Estimated by a model fitted to DFT

Q: What does estimated HSE06 give for Ga on Al's site next to interstitial Ni in alpha-Al2O3 [R-3c]?
A: The binding energy (positive if they attract) (between neutral defects) is 0.32 eV.

Q: What does ML-predicted HSE06 give for interstitial Li next to interstitial Li in C [Fd-3m]?
A: The binding energy (positive if they attract) (Li_i(0) + Li_i(0) → Li_i–Li_i(0)) is 3.14 eV.

Task: estimate the ML-estimated HSE06 result for the (Y(Zr)–Mn(i)) defect complex in monoclinic zirconium(IV) oxide [P2_1/c].
Answer: binding energy (positive if they attract) (Y_Zr(-1) + Mn_i(+3) → Y_Zr–Mn_i(+2)) 0.87 eV

Q: What does ML-HSE06 give for the (Ag(In)–W(In)) defect complex in c-diindium trioxide?
A: The binding energy (positive if they attract) (between neutral defects) is 5.05 eV.

Q: What does surrogate r2SCAN give for S migration by the interstitial mechanism in CaF2 [Fm-3m] (fluorite-type, charge 0)?
A: The migration barrier is 0.67 eV.

Task: estimate the ML-HSE06 result for the (N(O)–Ti(Ge)) defect complex in α-quartz germanium(IV) oxide.
Answer: binding energy (positive if they attract) (N_O(0) + Ti_Ge(0) → N_O–Ti_Ge(0)) -0.24 eV

Q: What does ML-estimated HSE06 give for the (Sc(Ti)–Cl(i)) defect complex in anatase (titanium(IV) oxide)?
A: The binding energy (positive if they attract) (Sc_Ti(-1) + Cl_i(+1) → Sc_Ti–Cl_i(0)) is 0.34 eV.

Task: estimate the surrogate HSE06 result for the (As(C)–S(Si)) defect complex in 4H-carborundum [P6_3mc] (remark: shallow levels aren't counted).
Answer: transition level above valence band (+2/+1) 1.29 eV

Q: What does ML-estimated HSE06 give for the (Mn(Hf)–Si(Hf)) defect complex in monoclinic hafnium(IV) oxide [P2_1/c] (remark: shallow levels aren't counted)?
A: The transition level above valence band (+2/+1) is 0.62 eV.

Q: What does ML-estimated HSE06 give for the (Hf(Ga)–Hf(Ga)) defect complex in beta-gallium sesquioxide?
A: The binding energy (positive if they attract) (Hf_Ga(+1) + Hf_Ga(+1) → Hf_Ga–Hf_Ga(+2)) is -0.32 eV.

Q: What does surrogate HSE06 give for the (Ag(Si)–Te(Si)) defect complex in diamond cubic elemental silicon?
A: The binding energy (positive if they attract) (Ag_Si(0) + Te_Si(+1) → Ag_Si–Te_Si(+1)) is 1.68 eV.

Task: estimate the ML-HSE06 result for Si on Al's site next to Zn on Al's site in wurtzite AlN [P63mc] (remark: shallow levels aren't counted).
Answer: transition level above valence band (+1/0) 0.41 eV